crystal; space group; functional; magnetization M [μB per atom]
cubic HfVIr₃Au₁₃; F4̄3m, #216; ML-r2SCAN; 0.00
rhombohedral MnAuGe₂; R3̄m, #166; ML-r2SCAN; 0.00
triclinic Ge₈AlSn₁₅O₄₀; P1, #1; ML-r²SCAN+U; 0.00
K2Y2B2TeO10; P21/c; ML-r2SCAN; 0.00
Gd5Ti3O; I4/mcm; ML-r2SCAN; 0.47
monoclinic CsK₂AlGa₂O₆; P2₁/c, #14; ML-r2SCAN; 0.00
monoclinic Al₂V₂CdMoPd₁₈; P2/m, #10; ML-r2SCAN; 0.00
tetragonal RaSr₃Zr₄O₁₂; P4/mmm, #123; ML-r²SCAN+U; 0.00
triclinic La₉BiSe₁₄; P1, #1; ML-r²SCAN+rVV10; 0.00
orthorhombic RbY₂ThTe₂; Amm2, #38; ML-r2SCAN; 0.00
orthorhombic Ac₅Po₃SeS₄; P222, #16; ML-r²SCAN+rVV10; 0.00
CoPt6Te; Fm-3m; ML-r2SCAN; 0.00